{"compound": "Pt₆Sn₂P", "space_group": "#189", "method": "ML-DFT (r2SCAN)", "imaginary part of the interband dielectric function at 3 eV": 14.5}
{"compound": "Y2Zn8Co5Bi6Au3", "space_group": "I-4", "method": "ML-DFT (r2SCAN)", "magnetization [T]": 0.009}
{"compound": "Ca₆ZnNi₆Ge₆Pd₈", "space_group": "#12", "method": "ML-DFT (r2SCAN)", "imaginary part of the interband dielectric function at 1.25 eV": 26.7}
{"compound": "PtNi₆Al₆", "space_group": "#71", "method": "ML-DFT (r2SCAN)", "longitudinal sound velocity [km/s]": 6.25}
{"compound": "AlIrSe₃ (21̄1̄6) surface", "space_group": "#148", "system": "from the bulk band edges", "method": "ML-r2SCAN+rVV10", "electron affinity χ [eV]": 4.40}
{"compound": "Dy₂Cd₂MoSO₇", "space_group": "#2", "method": "ML-hybrid DFT (HSE06)", "remark": "4f levels left out", "predicted smallest valence-to-conduction band separation at the same k-point [eV]": 2.62}
{"compound": "ScNbCo2Ni2AsO11", "space_group": "P-42m", "method": "ML-r2SCAN+U shifted to the HSE06 gap", "long-wavelength refractive-index anisotropy": 0.084}
{"compound": "Pb₂Ca₂Cu₃HgO₈", "space_group": "#123", "system": "temp. 300 K", "method": "ML-DFT (r2SCAN)", "phonon thermal conductivity for a grain size of 100 nm [W/(m K)]": 2.52}
{"compound": "CsKAs2O2F8", "space_group": "P-1", "method": "ML-r2SCAN+SOC", "magnitude of the conduction-band spin splitting [meV]": 0.0}
{"compound": "Sr₃ZrBRuO₉", "space_group": "#38", "method": "ML-DFT (r2SCAN)", "predicted slope of the minimum direct gap vs. ln(V/V0) [eV]": 0.94}
{"compound": "La₃FeCu", "space_group": "#12", "method": "ML-DFT (r2SCAN)", "absorptive part ε2 of the complex permittivity for 633 nm light": 21.7}
{"compound": "V2Cu3Zn4", "space_group": "C2/m", "method": "ML-DFT (r2SCAN)", "d ln μ/d ln V of the magnetic moment μ": 2.17}